Estimates for ideal, clean interfaces

According to estimated r²SCAN+rVV10, YGa2 (0001) [P6/mmm] deposited on ThGe (100) [Fm-3m] has an interface separation energy of 1.95 J/m^2. At the estimated r²SCAN+rVV10 level, P63/mmc Tc(10-10) on Ibam Ti6Ge5(011) shows an interface separation energy of 4.28 J/m^2. At the estimated r²SCAN+rVV10 level, PdHg (101) [P4/mmm] deposited on HfO2 (001) [P42/nmc] (remark: this method failed a lab check: work of separation) shows an interface separation energy of 0.7 J/m^2. According to estimated r²SCAN+rVV10, I41/a BaWO4(001) on R-3m LaCuO2(01-12) has an interface separation energy of 0.68 J/m^2. According to estimated r²SCAN+rVV10, the NbC (001)/TiAl (101) interface (remark: this method has passed no lab check, and failed one on pairs that react) has a work of interfacial separation per unit area of 2.8 J/m^2. At the estimated r²SCAN+rVV10 level, Co (10-10) [P63/mmc] deposited on Sr2Si (010) [Pnma] (remark: this method failed a lab check: work of separation) shows an interface separation energy of 2.48 J/m^2. According to estimated r²SCAN+rVV10, Pm-3m HoRh(111) on I4/mmm In(001) has an interface separation energy of 2.66 J/m^2. According to estimated r²SCAN+rVV10, Hf3Si2 (110) [P4/mbm] deposited on Pt3Si (11-1) [C2/m] has an interface separation energy of 5.23 J/m^2. According to estimated r²SCAN+rVV10, C2/c NdNbO4(010) on F-43m ZnS(110) has an interface separation energy of 0.57 J/m^2. At the estimated r²SCAN+rVV10 level, Pt3Sn(111) on LaInO3(100) (orthorhombic perovskite structure) (remark: this method failed a lab check: a work of adhesion's change between two substrates) shows a work of interfacial separation per unit area of 1.43 J/m^2. At the estimated r²SCAN+rVV10 level, Pd7Se4 (010) [P21212] deposited on Ti2GaN (0001) [P63/mmc] shows an interface separation energy of 4.18 J/m^2. According to estimated r²SCAN+rVV10, YPo (100) [Fm-3m] deposited on Mg2NF (001) [I41/amd] (remark: this method failed a lab check: work of separation) has an interface separation energy of 0.71 J/m^2. According to estimated r²SCAN+rVV10, CaTiO3 (010) [Pnma] deposited on La2Sn2O7 (100) [Fd-3m] has an interface separation energy of 1.55 J/m^2. According to estimated r²SCAN+rVV10, CoSi (100) [P213] deposited on WC (10-10) [P-6m2] has an interface separation energy of 4.05 J/m^2. At the estimated r²SCAN+rVV10 level, LiF (100) [Fm-3m] deposited on NdSF (001) [P4/nmm] shows an interface separation energy of 0.35 J/m^2. At the estimated r²SCAN+rVV10 level, ZrIr3 (110) [Pm-3m] deposited on K2SiF6 (110) [Fm-3m] (remark: this method failed a lab check: work of separation) shows an interface separation energy of 0.6 J/m^2. According to estimated r²SCAN+rVV10, TiAl(101) on Si-ended W5Si3(110) (W5Si3 structure) (remark: this method has passed no lab check, and failed one on pairs that react) has a work of interfacial separation per unit area of 3.33 J/m^2. At the estimated r²SCAN+rVV10 level, P63/mmc Li3P(0001) on R-3m GaGeTe(0001) shows an interface separation energy of 0.37 J/m^2. At the estimated r²SCAN+rVV10 level, LaPd3 (100) [Pm-3m] deposited on Mg2NF (001) [I41/amd] (remark: this method failed a lab check: work of separation) shows an interface separation energy of 1.93 J/m^2. According to estimated r²SCAN+rVV10, the Mg-terminated MgB2 (0001)/Fe (110) interface (remark: this method has passed no lab check, and failed one on pairs that react) has a work of interfacial separation per unit area of 3.11 J/m^2. According to estimated r²SCAN+rVV10, SrMg (100) [Pm-3m] deposited on Zr3AlN (001) [Cmcm] has an interface separation energy of 2 J/m^2. At the estimated r²SCAN+rVV10 level, P21 HfZrO4(10-2) [ferroelectric hafnia (210)] on Pnma SnSe(100) shows an interface separation energy of 0.67 J/m^2. According to estimated r²SCAN+rVV10, ZrGe (001) [Pnma] deposited on TiH2 (101) [I4/mmm] has an interface separation energy of 1.92 J/m^2. According to estimated r²SCAN+rVV10, MnPd (101) [P4/mmm] deposited on La (100) [Fm-3m] has an interface separation energy of 2.72 J/m^2. According to estimated r²SCAN+rVV10, PrPt2 (100) [Fd-3m] deposited on NbGa3 (101) [I4/mmm] has an interface separation energy of 3.11 J/m^2. At the estimated r²SCAN+rVV10 level, WP2 (010) [Cmc21] deposited on HfRu (110) [Pm-3m] shows an interface separation energy of 2.91 J/m^2. At the estimated r²SCAN+rVV10 level, PtGe (001) [Pnma] deposited on Ti3Al (10-10) [P63/mmc] shows an interface separation energy of 3.43 J/m^2. According to estimated r²SCAN+rVV10, Pt5Se4 (001) [P21/c] deposited on LaScO3 (001) [Pnma] (remark: this method failed a lab check: work of separation) has an interface separation energy of 0.87 J/m^2. According to estimated r²SCAN+rVV10, Au (111) [Fm-3m] deposited on LiTl (111) [Pm-3m] has an interface separation energy of 1.74 J/m^2. According to estimated r²SCAN+rVV10, FePt (001) [P4/mmm] deposited on Zr5Si3 (0001) [P63/mcm] has an interface separation energy of 4.37 J/m^2. At the estimated r²SCAN+rVV10 level, PdSb2 (100) [Pa-3] deposited on CrSi2 (10-10) [P6222] (remark: this method failed a lab check: work of separation) shows an interface separation energy of 2.12 J/m^2. According to estimated r²SCAN+rVV10, RuO2 (110) [P42/mnm] deposited on Zr (10-11) [P63/mmc] has an interface separation energy of 6.57 J/m^2.